Approximate values from a learned model for known or invented materials

Compound  Functional  Remark  ΔEf [eV atom⁻¹]
a-Li0.69In0.23Sn0.08Ox  ML-r2SCAN+rVV10  a learned potential made the glass  -2.03
amorphous Sc–Al–Si alloy (46 at.% Sc, 24 at.% Al and 30 at.% Si)  ML-r²SCAN  a learned potential made the glass  -0.53
a-Mg0.44Al0.3Hf0.26Ox  ML-r2SCAN+rVV10  a learned potential made the glass  -3.28
a-Hf0.7Zn0.26La0.04Ox  ML-r2SCAN+rVV10  a learned potential made the glass  -3.32
a-B0.49Ca0.3P0.21Ox  ML-r2SCAN+rVV10  a learned potential made the glass  -2.81
amorphous Fe91P9 oxynitride with 35% N  ML-r2SCAN+rVV10  a learned potential made the glass  -1.33
a-Si0.55Al0.37Zr0.08Ox  ML-r2SCAN+rVV10  a learned potential made the glass  -3.07
a-ZrMgNbOx (Zr:Mg:Nb = 76:14:10)  ML-r2SCAN+rVV10  a learned potential made the glass  -3.50
a-Si-B-O-N (cation ratio Si:B = 71:29, N/(N+O) = 0.42)  ML-r2SCAN+rVV10  a learned potential made the glass  -1.98
a-Si-La-B-Al-O-N (cation ratio Si:La:B:Al = 32:26:24:18, N/(N+O) = 0.5)  ML-r2SCAN+rVV10  a learned potential made the glass  -2.20
a-Te0.47Ti0.29Al0.15Bi0.09Ox  ML-r2SCAN+rVV10  a learned potential made the glass  -2.04
amorphous Cu–La–Au alloy (83 at.% Cu, 11 at.% La and 6 at.% Au)  ML-r²SCAN  a learned potential made the glass  -0.06
a-Hf-Ta-O-N (cation ratio Hf:Ta = 92:8, N/(N+O) = 0.1)  ML-r2SCAN+rVV10  a learned potential made the glass  -3.46
a-Ge–Sb–Te–S (21 at.% Ge, 14 at.% Sb, 13 at.% Te and 52 at.% S)  ML-r2SCAN+rVV10  a learned potential made the glass  -0.19
amorphous Al51Lu20Sr19La10 oxynitride with 65% N  ML-r2SCAN+rVV10  a learned potential made the glass  -2.07
amorphous Co85Zr7Hf8  ML-r²SCAN  a learned potential made the glass  -0.01
a-Te-Al-La-O-N (cation ratio Te:Al:La = 40:39:21, N/(N+O) = 0.5)  ML-r2SCAN+rVV10  a learned potential made the glass  -1.72
a-Ge–Si–Te–Se (44 at.% Ge, 13 at.% Si, 6 at.% Te and 37 at.% Se)  ML-r2SCAN+rVV10  a learned potential made the glass  -0.08
a-Y–C–N–H (11 at.% Y, 10 at.% C, 14 at.% N and 65 at.% H, mass density 1.831 g cm⁻³)  ML-r2SCAN+rVV10  a learned potential made the glass  -0.61
a-Ge–Se–S (33 at.% Ge, 19 at.% Se and 48 at.% S)  ML-r2SCAN+rVV10  a learned potential made the glass  -0.25
a-Sn–Se–S (12 at.% Sn, 80 at.% Se and 8 at.% S)  ML-r2SCAN+rVV10  a learned potential made the glass  -0.04
amorphous Al83Zn17 oxide  ML-r2SCAN+rVV10  a learned potential made the glass  -2.99
amorphous Sn–Si–P alloy (84 at.% Sn, 4 at.% Si and 12 at.% P)  ML-r2SCAN+rVV10  a learned potential made the glass  0.14
amorphous Si84Ni16 oxynitride with 35% N  ML-r2SCAN+rVV10  a learned potential made the glass  -2.09
a-Sr0.38Ta0.33Si0.29Ox  ML-r2SCAN+rVV10  a learned potential made the glass  -3.18
a-Ni–Ti–N (54 at.% Ni, 7 at.% Ti and 39 at.% N)  ML-r²SCAN  a learned potential made the glass  -0.01
amorphous niobium-arsenic (60 at.% Nb and 40 at.% As)  ML-r2SCAN+rVV10  a learned potential made the glass  -0.47
a-La0.55Nb0.45Ox  ML-r2SCAN+rVV10  a learned potential made the glass  -3.40
a-Zr0.68Ga0.17Ti0.15Ox  ML-r2SCAN+rVV10  a learned potential made the glass  -3.38
a-Si0.7B0.2P0.1Ox  ML-r2SCAN+rVV10  a learned potential made the glass  -2.81
amorphous Ag86Al14 oxide  ML-r2SCAN+rVV10  a learned potential made the glass  -0.96
amorphous Ge28As53Te19  ML-r2SCAN+rVV10  a learned potential made the glass  0.10